Formula  Symmetry  Theory  Energy width ΔE of the hyperbolic window [eV]
orthorhombic Sr2CaBiO5  Cmc2_1  ML-r²SCAN  0.916
Mg4Zr5Ti5Al4Pd2  P4/mmm  ML-r²SCAN  0.000
Zr2PbSi3  Pmmn  ML-r²SCAN  0.000
Cd2Pd5GaB2  P4/mbm  ML-r²SCAN  0.000